Estimated by a model fitted to DFT

Q: What does ML-estimated r2SCAN+rVV10 give for rhombohedral Ca2AsI (0001) grown on trigonal CaMg2As2 (0001)?
A: The work of separation is 0.23 J/m².

Q: What does ML-estimated r2SCAN+rVV10 give for monoclinic TaON (100) grown on orthorhombic YFeO3 (100)?
A: The work of separation is 1.52 J/m².

Q: What does ML-estimated r2SCAN+rVV10 give for TiAl (101) bonded to NaTaO3 (010) (orthorhombic perovskite type) (remark: this method failed a lab check: a work of adhesion's change between two substrates)?
A: The work of separation is 0.96 J/m².

Q: What does ML-estimated r2SCAN+rVV10 give for defect chalcopyrite ZnAl2Te4 (100) grown on cubic LiBr (100)?
A: The work of separation is 0.15 J/m².

Task: estimate the ML-estimated r2SCAN+rVV10 result for cubic SrHg (100) grown on hexagonal Hf (10-11).
Answer: work of separation 2.41 J/m²

Task: estimate the ML-estimated r2SCAN+rVV10 result for Cu3Au-type VIr3 (111) grown on corundum-type Mg4Nb2O9 (0001) (remark: this method failed a lab check: work of separation).
Answer: work of separation 0.95 J/m²

Task: estimate the ML-estimated r2SCAN+rVV10 result for body-centered cubic W (100) grown on cubic Laves phase PrMg2 (100).
Answer: work of separation 3.48 J/m²

Q: What does ML-estimated r2SCAN+rVV10 give for cubic ScPd3 (100) grown on cubic ScAuSn (100) (remark: this method failed a lab check: work of separation)?
A: The work of separation is 2.82 J/m².

Q: What does ML-estimated r2SCAN+rVV10 give for γ-Ni (111) grown on hexagonal NiAs (10-10)?
A: The work of separation is 2.84 J/m².

Q: What does ML-estimated r2SCAN+rVV10 give for simple cubic Po (100) grown on tetragonal PdHg (110)?
A: The work of separation is 1.1 J/m².

Q: What does ML-estimated r2SCAN+rVV10 give for tetragonal Pd4S (100) grown on orthorhombic TaVO5 (100) (remark: this method failed a lab check: work of separation)?
A: The work of separation is 0.71 J/m².

Task: estimate the ML-estimated r2SCAN+rVV10 result for I4/mcm Ta2B(001) on Cmcm Sr2Ta2O7(010) (remark: this method failed a lab check: work of separation).
Answer: work of separation 1.42 J/m²

Task: estimate the ML-estimated r2SCAN+rVV10 result for Na (110) bonded to ZrSiO4 (100) (zircon type) (remark: this method failed a lab check: a work of adhesion's change between two substrates).
Answer: work of separation 0.72 J/m²

Q: What does ML-estimated r2SCAN+rVV10 give for CuZn (110) bonded to Sc2Si2O7 (110) (thortveitite type) (remark: this method failed a lab check: a work of adhesion's change between two substrates)?
A: The work of separation is 0.73 J/m².

Task: estimate the ML-estimated r2SCAN+rVV10 result for Fd-3m LaPt2(110) on Pm-3m PaIr3(100).
Answer: work of separation 3.71 J/m²

Q: What does ML-estimated r2SCAN+rVV10 give for MgCu2-type NdPt2 (111) grown on tetragonal ZrAl3 (001)?
A: The work of separation is 3.35 J/m².